Formula & Theory & Remark & Conduction band discontinuity (barrier for electrons) [eV] \\
\hline
amorphous B1O1.29N0.14 on Si & ML-r2SCAN with hybrid band edges & a learned potential made the glass; this method failed a lab check & 3.58 \\
amorphous Hf0.6Si0.4O1.71N0.19 on 4H-SiC & ML-r2SCAN with hybrid band edges & a learned potential made the glass; this method failed a lab check & 1.36 \\
4H-SiC with an amorphous Hf$_{0.8}$B$_{0.2}$O$_{1.9}$ overlayer & ML-r2SCAN with hybrid band edges & a learned potential made the glass; this method failed a lab check & 1.12 \\
gallium phosphide with an amorphous P$_2$Si$_2$O$_9$ overlayer & ML-r2SCAN with hybrid band edges & a learned potential made the glass; this method failed a lab check & 3.54 \\
4H-SiC with an amorphous ScO$_{0.91}$P$_{0.39}$ overlayer & ML-r2SCAN with hybrid band edges & a learned potential made the glass; this method failed a lab check & 0.05 \\
monolayer molybdenum ditelluride with an amorphous ScO$_{0.91}$N$_{0.39}$ overlayer & ML-r2SCAN with hybrid band edges & a learned potential made the glass; this method failed a lab check & 1.94 \\
gallium nitride with an amorphous Ga$_2$Zr$_2$S$_7$ overlayer & ML-r2SCAN with hybrid band edges & a learned potential made the glass; this method failed a lab check & 0.97 \\
germanium with an amorphous Be$_{0.7}$Ti$_{0.3}$O$_{1.3}$ overlayer & ML-r2SCAN with hybrid band edges & a learned potential made the glass; this method failed a lab check & 1.91 \\
Ga$_2$AsP with an amorphous Sc$_{0.9}$Al$_{0.1}$O$_{1.5}$ overlayer & ML-r2SCAN with hybrid band edges & a learned potential made the glass; this method failed a lab check & 1.64 \\
InGaAs$_2$ with an amorphous P$_{0.9}$Ti$_{0.1}$O$_{2.45}$ overlayer & ML-r2SCAN with hybrid band edges & a learned potential made the glass; this method failed a lab check & 3.55 \\
4H-SiC with an amorphous In$_{0.6}$Si$_{0.4}$O$_{1.7}$ overlayer & ML-r2SCAN with hybrid band edges & a learned potential made the glass; this method failed a lab check & -1.14 \\
gallium nitride with an amorphous Er$_{0.7}$Nd$_{0.3}$O$_{0.91}$N$_{0.39}$ overlayer & ML-r2SCAN with hybrid band edges & a learned potential made the glass; this method failed a lab check; 4f levels left out & 0.81 \\
gallium nitride with an amorphous Sc$_{0.8}$Sn$_{0.2}$O$_{1.6}$ overlayer & ML-r2SCAN with hybrid band edges & a learned potential made the glass; this method failed a lab check & 0.94 \\
monolayer molybdenum disulfide with an amorphous Sc$_{0.7}$Mg$_{0.3}$O$_{1.35}$ overlayer & ML-r2SCAN with hybrid band edges & a learned potential made the glass; this method failed a lab check & 3.08 \\
gallium nitride with an amorphous Sc$_{0.8}$Y$_{0.2}$O$_{1.5}$ overlayer & ML-r2SCAN with hybrid band edges & a learned potential made the glass; this method failed a lab check & 1.63 \\
silicon with an amorphous P$_2$Si$_2$O$_9$ overlayer & ML-r2SCAN with hybrid band edges & a learned potential made the glass; this method failed a lab check & 3.51 \\